# Machine-learning estimates for materials that may not exist (not first-principles results)

## PdMgWO6 (P-31c)
ML-HSE06 hybrid DFT results
electronic permittivity: 5.57

## Ba2YBiO6 (Fm-3m)
ML-HSE06 hybrid DFT results
electronic permittivity: 4.09

## CuNb2O6 (copper niobate) (C2/m)
ML-HSE06 hybrid DFT results
electronic permittivity: 4.58

## Sr3MgTa2O9 (strontium magnesium tantalate) (P-3m1)
ML-r2SCAN meta-GGA results
electronic permittivity: 4.05

## Ba2AsP4WO16 (P2_1/m)
ML-HSE06 hybrid DFT results
electronic permittivity: 2.98

## CoAsO3F·3H2O (P-1)
ML-HSE06 hybrid DFT results
electronic permittivity: 2.52

## Zn4In3HgTe3AsI4 (R3m)
ML-HSE06 hybrid DFT results
electronic permittivity: 7.44

## NiZr3O4F6 (Fm-3m)
ML-r2SCAN meta-GGA results
electronic permittivity: 3.83

## ScInHgSe2S (P2)
ML-r2SCAN and r2SCAN+rVV10 results
electronic permittivity: 8.7

## NbOP (P2_1/c)
ML-HSE06 hybrid DFT results
electronic permittivity: 13.1

## CsMnO4 (cesium permanganate) (Pnma)
ML-HSE06 hybrid DFT results
electronic permittivity: 2.66

## PrBi2O4Cl (P4/mmm)
ML-HSE06 hybrid DFT results
electronic permittivity: 4.94

## NaCoGe2S3O3 (P-1)
ML-HSE06, on the structure from r2SCAN results
electronic permittivity in HSE06: 4.03

## Ca6Co3InO12 (C2)
ML-r2SCAN+U and HSE06 results
electronic permittivity: 4.40

## Ca3W2O9 (C2/c)
ML-HSE06 hybrid DFT results
electronic permittivity: 4.23

## RbSrI3 (Cmcm)
ML-r2SCAN meta-GGA results
electronic permittivity: 3.12

## CuCoO2 (C2/m)
ML-HSE06 hybrid DFT results
electronic permittivity: 6.52

## CaCdF4 (I4_1/a)
ML-HSE06 hybrid DFT results
electronic permittivity: 2.35

## Tl2TiSn3O9 (P63/m)
ML-r2SCAN meta-GGA results
electronic permittivity: 4.71

## ScRhO3 (Ibca)
ML-r2SCAN meta-GGA results
electronic permittivity by r2SCAN: 6.95

## Nd3NiAlS7 (P6_3)
ML-HSE06 hybrid DFT results
electronic permittivity: 6.23

## Nd2WO6 (neodymium oxytungstate) (I4_1/acd)
ML-HSE06 hybrid DFT results
electronic permittivity: 3.93

## Bi2CoO3(SO4) (Pbcm)
ML-r2SCAN+U+rVV10 and HSE06 results
electronic permittivity: 4.01

## CaCuInTe3 (P1)
ML-HSE06 hybrid DFT results
electronic permittivity: 7.66